Approximate values from a learned model for real and hypothetical materials.

triclinic Ge4OTe3 [#2], Al(Ge) defect, in the growth limit that most favours this defect | ML-r²SCAN+rVV10 with HSE06 band edges (remark: further charges may be stable) | formation energy with Fermi level in mid gap 2.1 eV
Cs4La3YO8 [R-3m], Nd on La's site, in the growth that favours it most | ML-r²SCAN with HSE06 band edges (remark: further charges may be stable) | formation energy with Fermi level in mid gap -0.1 eV
Ta4Co5As5 [I-4], C on As's site, in the growth that favours it most | ML-r²SCAN with HSE06 band edges (remark: further charges may be stable) | formation energy with Fermi level in mid gap 4.5 eV
monoclinic Ag2In2S5Zn [#8], Sb(S) defect | an ML model of the study of a defect (r²SCAN, against HSE06's band edges) (remark: further charges may be stable) | defect's formation energy in mid-gap, under the growth that favours it 1.3 eV
rhombohedral GaO6RhSr3 [#167], F(O) defect, in the growth limit that most favours this defect | ML-r²SCAN+rVV10 with HSE06 band edges (remark: further charges may be stable) | formation energy with Fermi level in mid gap 1.8 eV
monoclinic As3SbSe6 [#11], N(Se) defect, in the growth limit that most favours this defect | ML-r²SCAN+rVV10 with HSE06 band edges (remark: further charges may be stable) | formation energy with Fermi level in mid gap 2.2 eV
cubic OSr [#225], Sm(Sr) defect, in the growth limit that most favours this defect | ML-r²SCAN with HSE06 band edges (remark: further charges may be stable) | formation energy with Fermi level in mid gap -1.6 eV
Ba3CaO4 [Cmmm], interstitial O, in the growth that favours it most | ML-r²SCAN with HSE06 band edges (remark: further charges may be stable) | formation energy with Fermi level in mid gap 0.6 eV
trigonal Ba2MgO3 [#164], Rb(Mg) defect | an ML model of the study of a defect (r²SCAN, against HSE06's band edges, with one trapped carrier's self-interaction removed) (remark: further charges may be stable) | defect's formation energy in mid-gap, under the growth that favours it 0.5 eV
orthorhombic O16Sn7Ti [#71], Co(Sn) defect | an ML model of the study of a defect (r²SCAN, against HSE06's band edges) (remark: further charges may be stable) | defect's formation energy in mid-gap, under the growth that favours it 1.6 eV
tetragonal O4VY [#141], Ti(V) defect, in the growth limit that most favours this defect | ML-r²SCAN with HSE06 band edges (remark: further charges may be stable) | formation energy with Fermi level in mid gap 1.0 eV
tetragonal Co2NbSb2Y [#115], V(Sb) defect, in the growth limit that most favours this defect | ML-r²SCAN+rVV10 with HSE06 band edges (remark: further charges may be stable) | formation energy with Fermi level in mid gap 4.4 eV
CuCdGaS3 [Cm], In on Cd's site, in the growth that favours it most | ML-r²SCAN with HSE06 band edges (remark: further charges may be stable) | formation energy with Fermi level in mid gap 0.1 eV
monoclinic Co2GeTe4 [#5], V(Co) defect, in the growth limit that most favours this defect | ML-r²SCAN+rVV10 with HSE06 band edges (remark: further charges may be stable) | formation energy with Fermi level in mid gap 0.5 eV
SrMgSbF [P4/nmm], P on Sb's site, in the growth that favours it most | ML-r²SCAN with HSE06 band edges (remark: further charges may be stable) | formation energy with Fermi level in mid gap 0.1 eV
rhombohedral AsF6Na [#148], F(i) defect, in the growth limit that most favours this defect | ML-r²SCAN with HSE06 band edges (remark: further charges may be stable) | formation energy with Fermi level in mid gap 1.9 eV